A fitted model's guesses (not simulated directly)

## orthorhombic La2ZrNiPt2Al3 [Amm2, no. 38]
ML-r²SCAN results
plasma frequency: 3.19 eV

## hexagonal Zr7B3 [P6_3mc, no. 186]
ML-r²SCAN results
plasma frequency: 1.78 eV

## Ca5LaGe3 [P3m1]
ML-r²SCAN results
plasma frequency: 1.01 eV

## monoclinic SrCa2ScS4 [P2/m, no. 10]
ML-r²SCAN results
plasma frequency: 3.18 eV

## orthorhombic V4MoMn3 [Pmmm, no. 47]
ML-r²SCAN results
plasma frequency: 4.14 eV

## Ca2PtGa3 [Cm]
ML-r²SCAN results
plasma frequency: 3.96 eV

## orthorhombic ScCu4Al [Cmmm, no. 65]
ML-r²SCAN results
plasma frequency: 5.68 eV

## tetragonal Al4CoFe3 [P4/mmm, no. 123]
ML-r²SCAN results
plasma frequency: 2.92 eV

## SrZrNi2Ga2 [P-3m1]
ML-r²SCAN results
plasma frequency: 3.74 eV

## trigonal KIn4SnTe6 [P-3m1, no. 164]
ML-r2SCAN+rVV10 results
plasma frequency: 1.61 eV

## tetragonal Hg3Zn3In [I4mm, no. 107]
ML-r2SCAN, from the Fermi surface results
mean plasma frequency: 7.63 eV

## Cu3Zn2Al [P-3m1]
ML-r²SCAN results
plasma frequency: 8.56 eV

## cubic Mg5Ni4Sn [F-43m, no. 216]
ML-r²SCAN results
plasma frequency: 4.24 eV

## orthorhombic Mg2TiGa6 [Pbam, no. 55]
ML-r²SCAN results
plasma frequency: 4.49 eV

## rhombohedral Zr3Ru4Sb [R-3m, no. 166]
ML-r²SCAN results
plasma frequency: 2.52 eV

## tetragonal TiTaNb2 [I-4c2, no. 120]
ML-r²SCAN results
plasma frequency: 5.72 eV

## Sc12Mn2Nb3Fe [P-62m]
ML-r²SCAN results
plasma frequency: 1.62 eV

## rhombohedral TaRuIrRh [R3m, no. 160]
ML-r²SCAN results
plasma frequency: 5.63 eV

## tetragonal Y4Al2Sn4Ru [I4/mmm, no. 139]
ML-r²SCAN results
plasma frequency: 2.64 eV

## tetragonal YbSc2Nb2F15 [P4/nmm, no. 129]
ML-r²SCAN results
plasma frequency: 0.54 eV

## hexagonal Sc6Zn9Bi2Sb [P-6m2, no. 187]
ML-r²SCAN results
plasma frequency: 2.48 eV

## tetragonal TiAl4 [I4/m, no. 87]
ML-r²SCAN results
plasma frequency: 4.55 eV

## monoclinic Cr2Co [C2/m, no. 12]
ML-r²SCAN results
plasma frequency: 2.36 eV

## monoclinic ZnPtRh [C2/m, no. 12]
ML-r²SCAN results
plasma frequency: 4.60 eV

## hexagonal Ca7Co7Ni2Ag6 [P6_3/m, no. 176]
ML-r²SCAN results
plasma frequency: 2.69 eV

## cubic BaAg4Ga12 [Im-3, no. 204]
ML-r²SCAN results
plasma frequency: 4.43 eV

## BaZnAl2 [Cmcm]
ML-r²SCAN results
plasma frequency: 3.69 eV

## monoclinic Ni2Ir4Cu3 [C2/m, no. 12]
ML-r²SCAN results
plasma frequency: 3.72 eV

## hexagonal Mo2Si2N5 [P6_3/mmc, no. 194]
ML-r²SCAN results
plasma frequency: 2.70 eV

## orthorhombic Pd2B [Pbcm, no. 57]
ML-r²SCAN results
plasma frequency: 4.96 eV

## cubic Sr2Rh4ZnSn3 [Fm-3m, no. 225]
ML-r²SCAN results
plasma frequency: 3.82 eV

## orthorhombic Al2Co3Ni7 [Ibam, no. 72]
ML-r²SCAN results
plasma frequency: 4.24 eV